Machine-learning estimates, not calculations

crystal & space group & case & theory & migration barrier [eV] \\
\hline
BN & P63/mmc & Nb migration by the interstitial mechanism, hexagonal, charge +2 & ML-predicted r²SCAN & 0.6 \\
Sc2O3 & Ia-3 & Ni migration by the vacancy mechanism, bixbyite, on Sc's site, paired with a vacancy of Sc, charge -2 & ML-predicted HSE & 2.49 \\
InGaZnO4 & P2/m & Ta migration by the interstitial mechanism, ordered crystalline, charge +2 & surrogate HSE & 1.28 \\
fluorite-type CaF2 & Fm-3m & sulfur–vacancy pair moving on the fluorine sublattice, charge state 0 & ML-predicted r²SCAN & 1.76 \\
zinc-blende CdTe & F-43m & carbon–vacancy pair moving on the tellurium sublattice, charge state 0 & ML-estimated r²SCAN & 1.65 \\
Y3Al5O12 & Ia-3d & C migration by the interstitial mechanism, garnet, charge -2 & ML-predicted r²SCAN & 1.33 \\
wurtzite BeO & P6_3mc & interstitial vanadium diffusion, charge state +2 & surrogate HSE & 2 \\
rutile GeO2 & P4_2/mnm & interstitial palladium (Pd_i) diffusion, charge state +2 & ML-r²SCAN & 1.04 \\
zinc-blende ZnS & F-43m & arsenic–vacancy pair moving on the sulfur sublattice, charge state +1 & ML-estimated r²SCAN & 1.87 \\
fcc Pt & Fm-3m & vanadium–vacancy pair moving on the platinum sublattice & surrogate r²SCAN & 1.26 \\
wurtzite AlN & P6_3mc & chlorine–vacancy pair moving on the nitrogen sublattice, charge state -1 & surrogate r²SCAN & 5.02 \\
β-Si3N4 & P6_3/m & arsenic–vacancy pair moving on the nitrogen sublattice, charge state +3 & ML-predicted r²SCAN & 3.72 \\